Calculated results with some random noise added

Calcium replacing an aluminum atom next to a missing aluminum atom in wurtzite AlN was studied in approximate HSE06 (remark: Ca_Al–v_Al(-4) may not be converged; Ca_Al–v_Al can rearrange into a lower defect), where its thermodynamic charge transition level (-3/-4) from the valence band equals 3.45 eV.

The V_W defect and Nb substituting for W on neighbouring sites in bulk 2H-WSe2 was studied in approximate HSE06, where its defect-pair binding energy for Nb_W(-1) + v_W(0) → Nb_W–v_W(-1) equals 0.03 eV.